## CsBaSrN15 in Pnma
ML-r2SCAN meta-GGA results
effective mass of electrons: 2.38 m0

## MnH12C16BrClO4 in P-1
ML-r2SCAN+rVV10 results
effective mass of electrons: 7.6 m0

## Ca2RuF8 in C2/m
ML-r2SCAN meta-GGA results
effective mass of electrons: 31 m0

## Na2LuBiTe4 in Imma
ML-r2SCAN meta-GGA results
effective mass of electrons: 0.37 m0

## C8H15Br3N2O4 in P21
ML-r2SCAN+rVV10 results
effective mass of electrons: 9.2 m0

## C9H3F5O2 in P-1
ML-r2SCAN+rVV10 results
effective mass of electrons: 5.2 m0

## Ge2RuO6 in I-43d
ML-r2SCAN meta-GGA results
effective mass of electrons: 11.2 m0

## YZnInTe3 in Cmcm
ML-r2SCAN+rVV10 results
effective mass of electrons: 0.51 m0